Calculated results with some random noise added

With approximate HSE06, we obtain for the (Ga_{Si}–C_{i}) defect complex in 4H-carborundum a binding energy (positive means attraction) for Ga_{Si}′ + C_{i}^× ⇌ (Ga_{Si}–C_{i})′ of 0.35 eV.

Calculations on the (Sn_{Hf}–F_{i}) defect complex in monoclinic hafnium(IV) oxide in P21/c with approximate HSE06 (remark: Sn_Hf–F_i(+1) can rearrange into a lower defect; Sn_Hf–F_i(+1) is lower with its parts further apart; Sn_Hf–F_i can rearrange into a lower defect; F_i(+1) can rearrange into a lower defect; F_i can rearrange into a lower defect) yield a binding energy (positive means attraction) for Fermi level at the host's own trapped hole's level of -0.12 eV.